Neural-network predictions for known or invented materials (not simulated directly)

ML-r2SCAN gives LaAcSb2SeSO4 in P-1, #2 a ΔHf of -2.31 eV per atom.

ML-r2SCAN gives Al4Au3CaY2 in P-4m2, #115 a plasma frequency of 4.53 eV.